| crystal | space group | system | functional | ionization energy [eV] |
|---|---|---|---|---|
| BaLaBSe4(001) surface | P2_1/m, No. 11 | from the bulk band edges | ML-r²SCAN | 3.37 |
| Ca3NF3 | P21/m | (100) surface, from the bulk band edges | ML-r²SCAN | 3.21 |
| K3OsO4(OH)2(111) surface | P2_1/m, No. 11 | from the bulk band edges | ML-HSE06 | 4.81 |
| NaTcO4 (sodium pertechnetate) | Pnma, No. 62 | (101) slab, from the bulk band edges | ML-HSE06 | 8.66 |
| wurtzite-stannite Cu2CdSiSe4(230) surface | - | from the bulk band edges | ML-r²SCAN | 4.95 |
| SrCr2O4 | Pnma | (010) surface, from the bulk band edges | ML-HSE06 | 5.69 |
| C8H22I6N2Pb(41-1) surface | P2_1/c, No. 14 | from the bulk band edges | ML-r²SCAN | 5.73 |
| Bi6Cr2O15(010) surface | Ccc2, No. 37 | from the bulk band edges | ML-r²SCAN | 6.86 |